- two-layer WAg2Se4 slab: ML-r2SCAN+rVV10 (remark: this method failed a lab check) ideal work of separation 0.28 J/m²
- R-3c LaAlO3(10-14) on C2/m ZnV2O6(10-1): ML-r2SCAN+rVV10 (remark: this method failed a lab check) work of separation W_sep 1.4 J/m²
- amorphous Ti0.6La0.4O1.54N0.17 on GaN: ML-r2SCAN with hybrid band edges (remark: a learned potential made the glass; this method failed a lab check) CBO (Ti0.6La0.4O1.54N0.17 relative to GaN) 1.0 eV
- Ti-Al compound Ti2Al (I4/mcm), (312)-oriented surface: ML-DFT (r2SCAN) γ_surf 1.9 J/m²
- Ru3Al on amorphous ZrO2: ML-DFT (r2SCAN) (remark: a learned potential made the glass) unrelaxed W_sep 2.3 J/m²
- a-Si0.88Zr0.12O0.48N1.01: ML-r2SCAN with HSE06's shift (remark: a learned potential made the glass; this method failed a lab check) estimated Tauc gap 3.7 eV
- CaSn3 on top of β-Ga2O3(010): ML-DFT (r2SCAN) interfacial energy γ -0.2 J/m²
- Ce3BiTe2 (cerium bismuth telluride) (P-3m1): ML-r2SCAN+rVV10 free-carrier plasma frequency 1.9 eV
- GaO8RbSe2 (C2/m): ML-DFT (r2SCAN) effective mass (holes) 3.1 m_0
- Sc3CoC4 on Si(111), with segregated As: ML-r2SCAN with HSE06 band edges (remark: this method failed a lab check) Ec − EF at the interface 0.3 eV
- V-Ru-Rh-Ir compound VRuRh3Ir (Amm2): ML-DFT (r2SCAN) modulus of rigidity (G) 161 GPa
- ZrW2 on ZnO(0001): ML-DFT (r2SCAN) interfacial energy γ -4.2 J/m²
- CdZnAl4Se4S4 (F-43m): ML-DFT (r2SCAN) modulus of rigidity (G) 35 GPa
- Ag-Au-Zn compound Ag2Au4Zn5 (C2/m), (20-1)-oriented surface: ML-RPBE ΔE_N (RPBE) 1.6 eV
- ML ZrSe3 in contact with NbS2: ML-r2SCAN+rVV10 unrelaxed work of adhesion 0.3 J/m²
- Sc-Ta-Zn-Ru compound ScTa8Zn3Ru12 (Cmmm): ML-DFT (r2SCAN) ΔEf -0.5 eV per atom
- Si2NF5 (P21/c): ML-r2SCAN+rVV10 effective mass (holes) 11 m_0
- a-Ga2O3-SiO2 (40.8 mol% Ga2O3, balance SiO2): ML-r2SCAN with HSE06's shift (remark: a learned potential made the glass; this method failed a lab check) estimated Tauc gap 4.3 eV
- Cu2Ag2AuZn2 (C2/m), (010) surface: ML-DFT (r2SCAN) γ_surf 1.1 J/m²
- interface of NaNbO3 with Sr0.5Ca0.5SnO3, strained to PbTiO3 (001): an ML model of a dielectric-dependent hybrid + SOC (remark: this method failed a lab check) conduction band offset (Sr0.5Ca0.5SnO3 relative to NaNbO3) 0.8 eV
- P63/mmc SrCuAs(0001) on I4/mmm Ca2ZnN2(001): ML-r2SCAN+rVV10 (remark: this method failed a lab check) work of separation W_sep 0.9 J/m²
- Lu2IrO6 (lutetium iridium oxide) (P42/mnm): ML-DFT (r2SCAN) ΔEf -2.4 eV per atom
- Bi2WO6 (bismuth tungsten oxide) (Aea2), (100)-oriented surface, from the bulk band edges: ML-DFT (r2SCAN) E_vac − E_VBM 7.2 eV
- Au3In on top of Ge(110): ML-r2SCAN with HSE06 band edges (remark: this method failed a lab check) Ec − EF at the interface 0.7 eV
- Sr3AgTiN3 (P63/m): ML-DFT (r2SCAN) bulk modulus B 55 GPa
- AlCd4Ge3Li7MgO16 (P1): ML-DFT (r2SCAN) modulus of rigidity (G) 36 GPa
- Ba2Sr2In2O (barium strontium indium oxide) (I4/mmm), barium hopping between interstitial positions, ion charge: 2, path: the easiest: ML-HSE06 on a learned potential's paths activation barrier for hopping 0.4 eV
- Be3Li5NaS3Se3 (P31m): ML-DFT (r2SCAN) (remark: without LO-TO splitting) highest Γ-point phonon frequency 606 cm⁻¹
- Sr(111) coating on Ta2O5(100) (B-type pentoxide structure): ML-r2SCAN+rVV10 (remark: this method failed a lab check) work of separation W_sep 1.6 J/m²
- Fe-Cu-In compound FeCuIn2 (I4/mmm), neutral iron vacancy, at the Fe-rich extreme: ML-DFT (r2SCAN) E_form -0.2 eV
- amorphous Na92Fe5Zr3 oxide: ML-r2SCAN+rVV10 (remark: a learned potential made the glass) elastic modulus 39 GPa
- Be3Se2Te (Imm2), (100)-oriented surface: ML-r2SCAN+rVV10 E_vac − E_VBM 5.9 eV